Values estimated by a neural network for known or invented materials (not simulated directly):

We ran ML-r²SCAN+U on Pb2VO3 [C2/c] and found that its estimated band gap is 0.00 eV.
When SiGeSe5 [P2/c] is calculated with ML-r²SCAN+rVV10, the estimated band gap is 1.28 eV.